Approximate values: calculated results with some random noise added.

The approximate PBE0 number for the (0/-1) acceptor level above the valence band of a defect pair of S replacing N and Hf replacing Al in AlN (remark: at or just beyond a band edge in HSE06) is 5.65 eV.
Approximate r2SCAN+rVV10 with HSE06 band edges | I4mm Pb2ZrTiO6(110) [perovskite (100)] on Fd-3m Ge(100) | conduction-band offset (Pb2ZrTiO6 minus Ge) | 0.19 eV
The energy of the highest-lying transition state in which the impurity atom moves obtained with approximate HSE06 hybrid DFT for vacancy-mediated Bi diffusion on the Ge sublattice in Ge (charge state -2, unpaired electrons: 1) (remark: At the lowest form or the saddle a carrier is only weakly bound, and spreads over much of the supercell; The program warned of excitonic_instability at the lowest form or on the highest hop, so an electronic state may not be the lowest) is 0.32 eV.
Our approximate HSE06 hybrid DFT estimate of the energy of the highest-lying transition state in which the impurity atom moves for vacancy-mediated Sn diffusion on the Al sublattice in AlAs (charge state -2) is about 2.10 eV.
Approximate r2SCAN+rVV10 | monolayer WSe2 on Ag(111) | unrelaxed work of separation W_sep | about 0.82 J m⁻²
Within approximate HSE06 hybrid DFT, the metastable (0/-1) acceptor level below the conduction band for Mg replacing Zr in m-ZrO2 comes to 3.5 eV.
The approximate r2SCAN+rVV10 with HSE06 band edges prediction for the conduction-band offset (SbI3 minus GaSe) of a SbI3/GaSe heterobilayer is -0.81 eV.
Next is F on O's site next to a vacancy of O in HfO2 (Pca21), where approximate PBE0 puts the pair binding energy ((F_O–V_O)^{×} formed from F_O^{•} + V_O′, > 0 is attractive) at 0.58 eV.
The conduction-band offset (MgNb2O6 minus MoSe2) that approximate r2SCAN+rVV10 with HSE06 band edges assigns to a MgNb2O6(100)/MoSe2(0001) stack is about 2.7 eV.
The mean segregation energy ΔE_seg per point defect obtained with approximate r2SCAN (VASP, on a learned potential's structure, coarse mesh) for Ir Σ11(113) GB + H_i (site 2) + P_Ir (tight site) is -0.71 eV.
Applied to a defect pair of Si replacing Hf and N replacing O in orthorhombic HfO2 (Pca2_1), approximate r2SCAN meta-GGA gives the metastable (0/-1) acceptor level above the valence band as 1.58 eV.
For a system consisting of a TaRuSb(110)/BiAlO3(11-20) stack, the approximate r2SCAN+rVV10 with HSE06 band edges valence-band offset (TaRuSb minus BiAlO3) is about 2.7 eV.
Estimated migration energy barrier E_m parallel to the (0 0 1) plane for vacancy-mediated Ca diffusion on the Zn sublattice in ZnO (charge state -2) (approximate r2SCAN meta-GGA): 1.47 eV.
We consider BaO2H2(001) with a CuS(0001) overlayer (remark: this method failed a lab check: work of separation), for which the approximate r2SCAN+rVV10 work of separation per unit area is 0.40 J m⁻².
For Fm-3m SnTe(100) on R-3m YOF(0001), we find the approximate r2SCAN+rVV10 with HSE06 band edges valence-band offset (SnTe minus YOF) to be about 3.2 eV.
We consider a ScGa3/4H-SiC(0001) Schottky junction (remark: this method failed its lab check), for which the approximate r2SCAN with HSE06 band edges Schottky barrier to the valence band is about 1.29 eV.
Our approximate r2SCAN meta-GGA estimate of the ΔE (substituting for Ga in bulk GaAs, relative to the main interface site) for In_Al or In_Ga at the Al0.5Ga0.5As/GaAs(001) interface (at a coverage of 1.56 × 10¹⁴ atoms cm⁻²) is 0.05 eV.
For Sn_Ge or Sn_Si at the Si0.5Ge0.5/Si(111) interface (at a coverage of 0.65 × 10¹⁴ atoms cm⁻²) (remark: the alloy is an ordered stand-in), the approximate r2SCAN meta-GGA change in the band offsets of Si0.5Ge0.5 relative to Si is 0.00 eV.
